AsSnSe3 [P21/m] by ML-r2SCAN+rVV10 => g(EF) 0.35 per eV per atom